# Predictions of a model fitted to DFT for materials that may not exist (not simulated directly)

## Nb₆Li₅RbO₁₂ (space group No. 194)
ML-DFT (r2SCAN) results
Young's modulus E: 255 GPa

## Au₄Cs₈HCl₃ (space group No. 15)
ML-r2SCAN+rVV10 results
energy spacing of the two uppermost valence bands: 0.118 eV

## U₂TiO₈ (space group No. 163)
ML-r2SCAN with spin–orbit coupling results
valence-band spin splitting: 0.00 meV

## YAlB4 (space group P4/mmm)
ML-DFT (r2SCAN) results
N(E_F): 0.146 per eV per atom

## Ca2Rh (space group C2/m)
ML-DFT (r2SCAN) results
ρ: 3.78 g/cc

## Tl7SnS7F39 (space group R-3)
ML-r2SCAN+rVV10 results
F_vib(200 K): 28.8 meV per atom

## Zr₂Ge(001) surface (space group No. 62)
ML-DFT (r2SCAN) results
average surface stress (f_xx + f_yy)/2 (positive in tension): 1.54 N/m

## VBeO₃(101) surface (space group No. 63)
ML-r2SCAN+U results
average surface stress (f_xx + f_yy)/2 (positive in tension): 1.03 N/m